As2 O24 P4 Ru7 (P2_1, #4) by ML-r²SCAN+U shifted to the HSE06 gap -> absorption threshold for vertical transitions at α = 10 μm⁻¹ 1.85 eV